Output of a DFT surrogate for materials that may not exist (not simulated directly):

At the ML-r2SCAN level, trigonal Sc2Nb2Fe7Ge6 [P-3] (remark: without LO-TO splitting) shows a highest-frequency Γ mode without LO–TO splitting of 305 cm-1.